formula, symmetry, system, functional, remark, result
Ca3SeP2(10-10) surface, P-62m, -, ML-DFT (r2SCAN), -, specific surface energy 0.91 J/m²
a-Si0.84B0.16O1.191N0.486, -, -, ML-DFT (r2SCAN), a learned potential made the glass, low-frequency dielectric constant 4.74
SrSn2F6 (strontium tin fluoride), P-1, "(011) face, from the bulk band edges", ML-r²SCAN+rVV10, -, ionization energy 6.30 eV
SrHfNb5RhO12, P4/nmm, -, ML-DFT (r2SCAN), without LO-TO splitting, ω_max(Γ) 768 cm^-1
cubic NdSe(100)/tetragonal CuAlS2(101) contact, -, -, ML-r²SCAN+rVV10 with HSE06 band edges, this method failed a lab check; 4f levels left out, n-type Schottky barrier height 1.07 eV
Ag2HgSnSe3S, Cm, "neutral missing selenium atom, at the Se-rich extreme", ML-r²SCAN+rVV10, -, defect formation energy 1.37 eV
NaH5P2O6(110) surface, Cc, -, an ML model of the study of adsorption in HSE06 (starting from r²SCAN's structures), -, adsorption energy E_ads of H at the HSE06 level 1.40 eV
SiVSe3, P1, -, ML-r²SCAN+rVV10, -, estimated energy band gap 0.81 eV
Be2Sn2As3P, C2, -, ML-DFT (r2SCAN), without LO-TO splitting, ω_max(Γ) 558 cm^-1
amorphous Ge57C32Co11 at 2.359 g/cm³, -, -, ML-DFT (r2SCAN), a learned potential made the glass, low-frequency dielectric constant 19.2
LaSc0.75Y0.25O3/NaSbO3 interface on Sr0.5Pb0.5TiO3(001), -, -, an ML model of a dielectric-dependent hybrid + SOC, this method failed a lab check, barrier height for holes going from LaSc0.75Y0.25O3 to NaSbO3 0.76 eV
NaLaPdO3, P-1, "O vacancy, in the growth that favours it most", ML-r²SCAN with HSE06 band edges, further charges may be stable, formation energy with the Fermi level at midgap 1.61 eV
Na3AgN4O12, Cmc21, -, ML-DFT (r2SCAN), -, ε(0) 5.57
Rb2Bi2(SeS3)3F2, Cm, F on S's site, ML-hybrid DFT (HSE06), further charges may be stable, acceptor ionization energy (−/0) 1.25 eV
ScZr2P, Cmcm, (023) surface, ML-DFT-PBEsol, -, WF 3.66 eV
monolayer ZrS2 on TiTe2, -, -, ML-r²SCAN+rVV10, -, work per unit area to rigidly separate the interface 0.26 J/m²
Cu3AsS4, I-42m, "Co on Cu's site, in the growth that favours it most", ML-r²SCAN with HSE06 band edges, further charges may be stable, formation energy with the Fermi level at midgap 0.61 eV
AgNb3O8 (silver niobium oxide), P21/c, (100) face, ML-DFT (r2SCAN), -, ionization energy 6.21 eV
Na8SiC3O12(110) surface, P213, from the bulk band edges, ML-hybrid DFT (HSE06), -, ionization energy 5.91 eV
CoO (cobalt oxide), P63mc, "interchange of one Co atom and one O atom, charge: 0", ML-r²SCAN+U, -, site-exchange energy for two neighboring atoms 11.85 eV
P2O5(001) surface, C2/c, -, ML-DFT (r2SCAN), -, ionization energy 9.18 eV
La2W3O12 (lanthanum tungsten oxide), C2/c, -, "ML-r²SCAN, quasi-harmonic to first order", -, direction-averaged linear expansion coefficient αL(300 K) computed with the r2SCAN functional 6.6 10⁻⁶/K
Rb4HgCl6, R-3c, -, ML-DFT (r2SCAN), -, estimated energy band gap 3.42 eV
a-Ge12As29Sb59, -, -, ML-hybrid DFT (HSE06), a learned potential made the glass, estimated Eg excluding tail states 1.29 eV
In0.5Al0.0625Ga0.4375As/In0.5625Al0.0625Ga0.375As interface on InP(001), -, -, ML-HSE06 + SOC, this method failed a lab check, barrier height for electrons going from In0.5Al0.0625Ga0.4375As to In0.5625Al0.0625Ga0.375As -0.05 eV
a-Y67N33 (2.514 g/cm3), -, -, ML-r²SCAN+rVV10, a learned potential made the glass, Young modulus 85 GPa
PtBr (platinum bromide), Pnna, (111) face, ML-r²SCAN+rVV10, -, ionization energy 5.71 eV
hexagonal Pm(0001)/tetragonal Ca4As2O(101) contact, -, -, ML-r²SCAN+rVV10 with HSE06 band edges, this method failed a lab check; 4f levels left out, n-type Schottky barrier height 0.18 eV
VMn3(SeO4)2(OH)6, R-3m, -, ML-r²SCAN+U, without LO-TO splitting, ω_max(Γ) 3760 cm^-1
InGaSb (In content 50%)/In0.625Ga0.375As0.8125P0.1875 interface on InP(110), -, -, ML-HSE06 + SOC, this method failed a lab check, barrier height for holes going from In0.5Ga0.5Sb to In0.625Ga0.375As0.8125P0.1875 1.13 eV
Re3IF7, P3m1, -, ML-r²SCAN+rVV10, -, hole effective mass mh* 10.7 m_e
CsScO2 (cesium scandium oxide), R-3m, (10-17) face, ML-r²SCAN+rVV10, -, ionization energy 2.57 eV